Machine-learning estimates, not calculations

surrogate HSE06 predicts that an yttrium atom occupying an aluminum site next to a chromium atom at an interstitial site in α-Al2O3 has a binding energy for E_F pinned at the conduction band's bottom of 0.7 eV.
estimated HSE06 gives Cl substituting for N next to a Hf atom occupying an Al site in wurtzite AlN a defect-pair binding energy for Cl_N(0) + Hf_Al(0) → Cl_N–Hf_Al(0) of 1.22 eV.
estimated HSE06 gives sodium at a hafnium site next to an oxygen atom at an interstitial site in monoclinic HfO2 in P21/c a pair binding energy at total charge +1 of 1.95 eV.
ML-predicted HSE06 predicts that substitutional Na on the Ga site directly beside Sr substituting for Ga in β-Ga2O3 has a neutral complex dissociation energy of 1.19 eV.
ML-predicted HSE06 predicts that the Be_Zr-Hf_Zr complex in monoclinic ZrO2 in P21/c has an energy released by the reaction Be_Zr(-2) + Hf_Zr(0) → Be_Zr–Hf_Zr(-2) of 0.08 eV.
ML-HSE06 gives the Y_Ga substitutional defect and the Cd-on-Ga substitution side by side in α-GaN a binding energy (positive if they attract) (Cd_Ga(+1) + Y_Ga(0) → Cd_Ga–Y_Ga(+1)) of 0.05 eV.
surrogate HSE06 gives a nearest-neighbor pair of silicon in place of one carbon atom and scandium at a carbon site in 4H-SiC in P63mc a binding energy associated with Sc_C(+1) + Si_C(0) → Sc_C–Si_C(+1) of 0.79 eV.
ML-predicted HSE06 gives an interstitial C atom with Si on the In sublattice as its nearest neighbour in bixbyite In2O3 a defect-pair binding energy for Si_In(+1) + C_i(+2) → Si_In–C_i(+3) of 1.27 eV.
ML-predicted HSE06 predicts that Li on Ga's site next to Y on Ga's site in zinc-blende GaAs has an energy gain upon Li_Ga(-1) + Y_Ga(0) → Li_Ga–Y_Ga(-1) of 0.15 eV.